Estimated by a model fitted to DFT

* alpha-quartz SiO2 in P3221, one F atom in an interstitial position adjacent to the V_O defect: ML-HSE06 neutral-state association energy 3.03 eV
* anatase titanium(IV) oxide, complex formed by a vanadium interstitial and a C substitutional on O: ML-predicted HSE06 binding energy (positive if they attract) (C_O(+4) + vanadium_i(+3) → C_O–vanadium_i(+7)) -0.77 eV
* zinc-blende InP, interstitial Cu next to interstitial O: surrogate HSE06 binding energy (positive if they attract) (Cu_i(+1) + O_i(0) → Cu_i–O_i(+1)) 0.2 eV
* hexagonal La2O3, C-on-La substitution immediately neighbouring an interstitial Cu atom: ML-predicted HSE06 binding energy (positive if they attract) (C_La(-1) + Cu_i(+1) → C_La–Cu_i(0)) 1.71 eV